Estimates, from a fitted model

For each compound: ML-estimated bandgap [eV]; ML-estimated enthalpy of formation from the elements [eV/atom]; ML-estimated bulk modulus [GPa]; ML-estimated melting point [K]; ML-estimated thermal conductivity λ [W/m·K]
Rb3Nb9Se4O32 is 3.37, -2.31, 63, 1300, 1.59
Ca2Nb4O11 is 3.70, -3.09, 127, 2000, 3.36
ZrS1.58O0.42 is 2.26, -2.19, 65, 1800, 4.46
In8Te11.47S3.53 is 1.19, -0.39, 25.1, 930, 0.63
AgAl3As2Se2 is 2.14, -0.67, 66, 1500, 2.24
CuIrPtS4 is 0.63, -0.45, 118, 1400, 5.3
Cd0.7Mg0.3Se is 2.46, -0.94, 51, 1400, 2.94
Na2S4Ir3BrO14 is 2.73, -1.31, 52, 960, 3.24